Estimates from a network trained on simulations for real and hypothetical materials (not first-principles results).

Calculations on a neutral O vacancy in Ca7CdNb16O32 [Cm] (O-rich) with ML-r2SCAN yield a formation energy of 5.35 eV. Calculations on a neutral missing Ag atom (V_Ag) in monoclinic AgPd₅Ba₁₂ [C2/m, monoclinic] (Ag-rich limit) with ML-r2SCAN+rVV10 yield a formation energy of 0.41 eV. With ML-r2SCAN+rVV10, we obtain for a neutral Zn vacancy in Zn4TeS3 [P-43m] (Zn-rich) a formation energy of 3.16 eV. Calculations on a neutral O vacancy in Ca2ScRuO6 [P23] (O-rich) with ML-r2SCAN yield a formation energy of 3.86 eV. With ML-r2SCAN, we obtain for a neutral missing B atom (V_B) in orthorhombic Ti₄SiB₆ [Cmmm, orthorhombic] (B-rich limit) a formation energy of 2.21 eV. Calculations on a neutral As vacancy in ZnGa2SnAs4 [I-42m] (As-rich) with ML-r2SCAN+rVV10 yield a formation energy of 2.59 eV. Calculations on a neutral missing O atom (V_O) in β-TaBiO₄ (O-rich limit) with ML-r2SCAN yield a formation energy of 4.32 eV. With ML-r2SCAN, we obtain for a neutral missing O atom (V_O) in rhombohedral BeMgO₂ [R3̄m, rhombohedral] (O-rich limit) a formation energy of 7.37 eV. With ML-r2SCAN+U, we obtain for a neutral missing Nb atom (V_Nb) in triclinic NbCoBa₂O₆ [P1̄, triclinic] (Nb-rich limit) a formation energy of 13.65 eV. Calculations on a neutral missing Zn atom (Va_Zn) in tetragonal Zn₃V₅ [I4/mcm, tetragonal] (Zn-rich limit) with ML-r2SCAN yield a formation energy of 2.10 eV. With ML-r2SCAN, we obtain for a neutral missing Mg atom (V_Mg) in monoclinic Sn₂Mg₂As₃N [C2, monoclinic] (Mg-rich limit) a formation energy of 4.15 eV. With ML-r2SCAN, we obtain for a neutral missing B atom (V_B) in hexagonal TiMgB₄ [P6/mmm, hexagonal] (B-rich limit) a formation energy of 2.80 eV.